Properties predicted by machine learning for possibly hypothetical materials.

ML-r²SCAN run on Fe₀.₅₄Co₀.₂Al₀.₁₅Zr₀.₁₁ metallic glass (remark: a learned potential made the glass; the modulus is about 15% above a fully relaxed glass's) finished: E = 133 GPa
ML-r2SCAN+rVV10 run on amorphous Si58Co42 oxynitride with 57% N (remark: a learned potential made the glass) finished: E = 148 GPa